Values estimated by a neural network for materials that may not exist (not calculations):

[ML-r2SCAN] EuPtTiTe5 (P-4m2): free-carrier plasma frequency = 2.94 eV
[ML-r2SCAN] Zn3Co5B6Rh10 (P1): free-carrier plasma frequency = 2.53 eV